Estimates, from a fitted model

# ML-estimated lattice thermal conductivity κ_L [W/(m K)]; ML-estimated Debye characteristic temperature [K]
LuAuIn (F-43m) is 3.8, 211
Nd2GeTe4 is 0.73, 198
CoBiPt is 2.4, 188
Nd$_3$Cd$_2$As$_6$ is 1.9, 258
NbFe$_2$Al is 22, 578
CuGaSn$_2$ is 2.2, 245
SiCoP is 21, 631
CuIn$_{0.29}$Al$_{0.71}$Te$_2$ is 4.0, 216
NbInOs$_2$ is 7.7, 333
Nd$_{0.85}$Fe$_{3.4}$Sb$_{12}$Ru$_{0.6}$ is 1.2, 293
SbSeF is 1.5, 180
CdLaCuSe$_3$ is 1.1, 211
Pr2Ag3Sn is 1.8, 198
LaAu$_2$Te$_2$ is 0.73, 151
Zr$_5$Si$_3$Ga is 11, 436
EuZn2Bi2 is 1.9, 168
TiOS (P-3m1, trigonal) is 3.9, 417
PRh$_{0.5}$V$_{0.5}$ is 13, 466
Ce2K2S5Sr is 2.4, 262
Ga$_3$Pd is 1.8, 301
Ba$_{0.92}$Fe$_{3.6}$Os$_{0.4}$Sb$_{12.04}$ is 1.7, 287
TiGe$_{0.92}$P$_{0.08}$Ru$_2$ is 9, 490
K$_2$Ag$_2$GeTe$_{0.04}$S$_{3.96}$ (C2/c, monoclinic) is 0.46, 201
CeNi$_{0.8}$As$_{1.6}$Bi$_{0.4}$ is 2.7, 256
Ta$_{0.81}$Co$_{0.96}$Ni$_{0.04}$Bi is 2.5, 244
MgTi(NiTe)2 is 3.2, 269
Ba9Al4GaAs11 is 0.9, 230
Ca$_2$Co$_{12}$Sb$_7$ is 2.9, 323
InGeBi3Te7 is 0.45, 155
La$_{0.94}$Ce$_{0.06}$Mn$_{0.93}$Sb$_2$ is 1.8, 231
KLi$_{0.7}$Na$_{0.3}$Se is 1.7, 255
HfAs$_2$Te is 4.1, 268